About these data: all values are estimated by a machine-learned model of the named method and are neither calculated nor measured. Some random noise has been added.

For the work of separation (relaxed separated slabs minus the joined interface, per unit area, with the impurity on its preferred side) for a film of Rh(001) on In$_2$O$_3$(110) (bixbyite type) with S at 1/2 monolayer coverage at the interface (remark: this method failed a lab check: a work of adhesion's change between two substrates), the ML-r2SCAN+rVV10 value is 0.57 J/m^2.
Our ML-HSE06 estimate of the binding energy of the complex (neutral defects, energy cost of separating the pair) for the Mg$_{\mathrm{Ga}}$–Sn$_{\mathrm{Ga}}$ center in zincblende gallium(III) arsenide is 1.6 eV.
Modelling Na on Si(001) with an interstitial Na atom at the interface (remark: an idealized interface) with ML-r2SCAN, one finds that the segregation energy (dopant energy at the best interface site minus that inside the semiconductor) is -0.7 eV.
ML-r2SCAN puts the dopant segregation energy (positive if the dopant prefers the semiconductor interior to every interface site) for an interface between Er$_5$Si$_3$ and Si(001) containing the Ta interstitial (remark: an idealized interface) at -2.69 eV.
The ML-r2SCAN+rVV10 value of the interfacial work of separation for the TiN(001)/Zr-terminated orthorhombic perovskite-type SrZrO$_3$(010) stack with S at a coverage of 0.19 ML between the layers (remark: this method failed a lab check: a work of adhesion's change between two substrates) is 0.6 J/m^2.
Q: What is the ML-HSE06 binding energy (neutral pair from neutral constituents, > 0 is attractive) for a defect pair of scandium in an interstitial position and lithium in an interstitial position (Sc_i–Li_i) in β-Si3N4 (P63/m, hexagonal)? A: 0.69 eV.
The ML-HSE06 binding energy (positive if they attract) (between neutral defects) for bromine at the oxygen position adjacent to cobalt at the lanthanum position (Br<sub>O</sub>–Co<sub>La</sub>) in rhombohedral LaAlO<sub>3</sub> (R-3c, no. 167) is about 2.87 eV.
With ML-r2SCAN+rVV10, the film-substrate work of separation (including relaxation, with the impurity remaining on the surface where it is more stable) for α-MoB-type WB(112) coated with TiN(001), with S at an areal density of 10.4 nm^-2 at the boundary (remark: this method has passed no lab check, and failed one on pairs that react) is 1.1 J/m^2.
For the Mo$_3$Ge (A15)/Ge(111) heterointerface hosting a single Cu interstitial (remark: an idealized interface), the dopant segregation energy at the ML-r2SCAN level of theory is about -1.3 eV.
The interfacial segregation energy that ML-r2SCAN assigns to Sn on the Si sublattice placed at the Ag-on-SiGe(001) interface (remark: an idealized interface) is about -0.4 eV.
System: an extra Na atom between lattice sites held at a vacancy whose nearest neighbours include three Be in diamond cubic Si (Fd-3m) (remark: all defects neutral); functional: ML-HSE06; stepwise interstitial binding energy: 3.1 eV.
If you need the work of separation (relaxed, with the impurity staying on whichever surface gives the lower energy) for Cu(111) on FeSi-type RhSi(001) with Al at an areal density of 8.0 nm^-2 where the two meet (remark: not checked against measurements), ML-r2SCAN gives 2.2 J/m^2.
According to ML-r2SCAN, the film-substrate work of separation (including relaxation, with the impurity remaining on the surface where it is more stable) for the Sb(0001)-on-wurtzite-type AlN(11$\bar{2}$0) interface carrying F at 8.4 atoms per nm² (remark: not checked against measurements) equals 0.04 J/m^2.
Question: For one Te atom in place of a host Si atom at the SiGe(001) face beneath a layer of a-Si$_{0.6}$Ca$_{0.4}$O$_{1.16}$N$_{0.29}$ (remark: an idealized interface; a learned potential made the glass), what is the bulk-to-interface transfer energy (dopant energy at the best interface site minus that in the semiconductor) in ML-r2SCAN? Answer: -0.81 eV.
Density functional theory with ML-HSE06 puts the pair binding energy (neutral defects, positive = bound) for a defect pair of a Sr substitutional on Si and a Cd substitutional on Ge in zinc blende Si0.5Ge0.5 (F-43m, ordered alloy phase) at 1.7 eV.
Next is Pt(111) on B-type pentoxide-type Nb$_2$O$_5$(111) with a sheet density of 9.9e14 O atoms per cm² trapped beneath the film (remark: not checked against measurements), where ML-r2SCAN puts the work of separation at 0.2 J/m^2.
ML-r2SCAN predicts the segregation energy (minimum dopant energy over interface sites minus its energy within the semiconductor) for an interface between Sb and Ge(001) containing an extra Nb atom between lattice sites (remark: an idealized interface) to be about -2.3 eV.
